# Learned estimates of DFT results for materials that may not exist

1. radium fluoride (space group Pbca, no. 61): ML-r2SCAN cohesion energy 5.1 eV/atom
2. Cu<sub>6</sub>Ga<sub>5</sub> (space group Cm, no. 8): ML-r2SCAN cohesion energy 3.4 eV/atom
3. Ti<sub>11</sub>Ni<sub>2</sub>Sb<sub>2</sub>Pd (space group P-62m, no. 189): ML-r2SCAN cohesion energy 4.7 eV/atom
4. PtAg<sub>6</sub>Au (space group P4/mmm, no. 123): ML-r2SCAN cohesion energy 3.4 eV/atom
5. Ag<sub>5</sub>RuO<sub>4</sub> (space group C2/m, no. 12): ML-r2SCAN cohesion energy 3.7 eV/atom
6. SnB<sub>6</sub>CP<sub>6</sub> (space group R3m, no. 160): ML-r²SCAN+rVV10 cohesion energy 5.3 eV/atom
7. AgScPd2 (space group P4/mmm): ML-r2SCAN cohesion energy 4.4 eV/atom
8. SrMgAl<sub>4</sub> (space group Immm, no. 71): ML-r2SCAN cohesion energy 3.1 eV/atom
9. Li<sub>3</sub>RbAg<sub>2</sub>Sb<sub>2</sub> (space group Pm, no. 6): ML-r²SCAN+rVV10 cohesion energy 2.7 eV/atom
10. CoSn<sub>3</sub> (space group P6<sub>3</sub>/mcm, no. 193): ML-r2SCAN cohesion energy 3.5 eV/atom
11. Hf<sub>8</sub>RuIn<sub>2</sub> (space group C2/m, no. 12): ML-r2SCAN cohesion energy 5.8 eV/atom
12. YRe<sub>2</sub>SiC (space group I4/mmm, no. 139): ML-r2SCAN cohesion energy 6.8 eV/atom